Machine-learning estimates, not calculations

When the Fe_Si-N_i complex in beta-Si3N4 is calculated with ML-estimated HSE06, the binding energy (positive if they attract) (between neutral defects) is 2.29 eV.
When a complex of substitutional S on the Si sublattice and a Fe atom at an interstitial site in silicon is calculated with ML-predicted HSE06, the binding energy of the pair in charge state 0 is 0.96 eV.
When the interstitial Mg atom in the 0 charge state in 4H-SiC is calculated with estimated HSE06, the rate-limiting migration barrier is 1.98 eV.
When vacancy-assisted N on O sites (with V_O) with charge +1 in HfO2 (monoclinic) is calculated with ML-HSE06, the migration energy is 2.3 eV.
We ran ML-estimated HSE06 on substitutional magnesium on the zinc sublattice beside substitutional indium on the zinc sublattice in wurtzite ZnO and found that its binding energy of the complex formed via In_Zn(+1) + Mg_Zn(0) → In_Zn–Mg_Zn(+1) is -0.01 eV.
When a nearest-neighbor pair of yttrium at a lanthanum site and rhenium at a lanthanum site in hexagonal La2O3 is calculated with surrogate HSE06, the Fermi-level-dependent binding energy at mid-gap is 0.21 eV.
When the Ga_O-S_O complex in rutile GeO2 in P42/mnm is calculated with surrogate HSE06 (remark: shallow levels aren't counted), the thermodynamic +1/0 level above the valence band is 2.45 eV.
We ran estimated HSE06 on a complex of K at a Zn site and W substituting for Zn in zinc-blende ZnSe in F-43m and found that its binding energy for all-neutral constituents is 2.03 eV.
When Pt interstitial, q = 0 in Cu2O (cuprite) is calculated with ML-predicted r2SCAN, the kinetic barrier to long-range diffusion is 0.85 eV.
We ran ML-estimated HSE06 on interstitial Cu paired with the Hf-on-In substitution at nearest-neighbour distance in bixbyite In2O3 and found that its pair binding energy (Hf_In(+1) + Cu_i(+1) → Hf_In–Cu_i(+2)) is -0.25 eV.
We ran ML-predicted HSE06 on an extra, interstitial chromium atom beside zinc at a silicon site in alpha-quartz SiO2 in P3221 and found that its binding energy (positive if they attract) (Zn_Si(-1) + Cr_i(+1) → Zn_Si–Cr_i(0)) is 3.79 eV.
When the Hf interstitial in charge state +2 in Ga2O3 in C2/m (β-phase) is calculated with estimated r2SCAN, the activation energy for migration is 1.78 eV.
We ran surrogate HSE06 on Fe on Al's site next to interstitial H in wurtzite AlN in P63mc and found that its Fermi-level-dependent binding energy at mid-gap is 1.08 eV.
We ran ML-predicted HSE06 on the Zr_Al substitutional defect immediately neighbouring the S-on-O substitution in theta-Al2O3 in C2/m and found that its binding energy (positive if they attract) (Fermi level at the valence band's top) is -1.08 eV.
We ran surrogate r2SCAN on vacancy-mediated gold diffusion in TaN in P-6m2 (WC-type, on N's site, paired with a vacancy of N) and found that its migration barrier is 4.73 eV.
We ran ML-estimated HSE06 on the nearest-neighbour pair of the Cl interstitial and the Cd-on-Ga substitution in α-GaN (remark: shallow levels aren't counted) and found that its depth of the -1/-2 level below the CBM is 0.19 eV.
We ran surrogate r2SCAN on Ti substituting Mg and migrating via a Mg vacancy with charge -2 in MgO (rock-salt) and found that its migration barrier is 2.48 eV.
We ran ML-estimated HSE06 on a Cl atom occupying an O site next to a Na_i interstitial in monoclinic ZrO2 in P21/c (remark: shallow levels aren't counted) and found that its thermodynamic +2/+1 level above the valence band is 4.68 eV.
We ran ML-predicted HSE06 on the Br_O-Ti_Hf complex in HfZrO4 in Pc (an ordered alloy) (remark: shallow levels aren't counted) and found that its ε(0/-1) − E_V is 4.8 eV.
When interstitial Cu next to As occupying one B site in BN in F-43m is calculated with ML-predicted HSE06 (remark: shallow levels aren't counted), the transition level above valence band (+1/0) is 4.48 eV.
When Cd(i), q = 0 in zinc-blende BAs is calculated with ML-estimated r2SCAN, the long-range migration barrier is 1.4 eV.
When the -1 state of mobile interstitial F in ZnS in F-43m (zinc-blende) is calculated with surrogate HSE06, the activation energy for migration is 1.09 eV.
We ran ML-r2SCAN on diffusing Sb interstitials in charge state +5 in rhombohedral LiTaO3 and found that its long-range migration barrier is 3.47 eV.
We ran ML-estimated HSE06 on a complex of Cd substituting for Sc and S on the O sublattice at nearest-neighbour separation in cubic Sc2O3 in Ia-3 (remark: shallow levels aren't counted) and found that its energy of the +5/+3 transition above the valence band top is 0.34 eV.
We ran ML-estimated HSE06 on Ag on Ge's site next to interstitial Li in germanium and found that its binding energy, neutral complex from neutral partners is 1.15 eV.
When the N_O-Co_i pair in alpha-SnO is calculated with ML-estimated HSE06, the energy released by the reaction N_O(-1) + Co_i(+2) → N_O–Co_i(+1) is 0.8 eV.
When substitutional In on the Si sublattice next to Nb replacing a Zr atom in zircon, ZrSiO4 is calculated with ML-estimated HSE06, the pair binding energy for a Fermi level at the valence band's top is 0.08 eV.
When a Ge atom occupying a C site paired with a N_i interstitial in C in Fd-3m is calculated with ML-estimated HSE06, the neutral binding energy is 0.1 eV.
When diffusing Te interstitials in the +2 charge state in Y3Al5O12 in Ia-3d (garnet) is calculated with ML-estimated HSE06, the migration enthalpy is 1.15 eV.
We ran estimated HSE06 on an extra H atom between lattice sites adjacent to one Y atom in place of a host Si atom in Si2N2O in Cmc21 and found that its E_B (neutral) is 4.94 eV.
We ran ML-predicted HSE06 on a complex of the Ru_Ge substitutional defect and Sn at a site normally held by Ge at nearest-neighbour separation in SiGe, ordered as zinc blende (the real alloy is random) (remark: shallow levels aren't counted) and found that its ε(+2/+1) − E_V is 0.39 eV.
We ran ML-estimated HSE06 on an extra H atom between lattice sites as a nearest neighbour of Al at a site normally held by Ca in CaF2 in Fm-3m and found that its fixed-charge binding energy (q = -2) is 0.28 eV.